Surrogate-model predictions

Pnma MoGe2(100) on a Pm-3m Ti3AlC(110) substrate
functional: estimated r2SCAN+rVV10
work of separation per unit area: 4.54 J m⁻²

P-6m2 TaN(10-10) on I4/mcm Ni2B(211)
functional: estimated r2SCAN+rVV10
work of separation per unit area: 2.63 J m⁻²

P-6m2 NbN(10-10) on P4/mmm MnPt(001)
functional: estimated r2SCAN+rVV10
work of separation per unit area: 3.68 J m⁻²

Pm-3m NdHg(110) on an I-42d AgAlS2(110) substrate
functional: estimated r2SCAN+rVV10
remark: this method failed a lab check: work of separation
work of separation per unit area: 1.43 J m⁻²

Fm-3m ThN(111) on Fm-3m Al(100)
functional: estimated r2SCAN+rVV10
work of separation per unit area: 2.73 J m⁻²

Fd-3m Fe3O4(111) on a Pmmn Cu3Al(100) substrate
functional: estimated r2SCAN+rVV10
work of separation per unit area: 2.31 J m⁻²

P6/mmm NdGa2(0001) on an I4/m Nb5Te4(110) substrate
functional: estimated r2SCAN+rVV10
work of separation per unit area: 1.6 J m⁻²

Pmmn RuB2(110) on a P6/mmm ScB2(0001) substrate
functional: estimated r2SCAN+rVV10
work of separation per unit area: 4.59 J m⁻²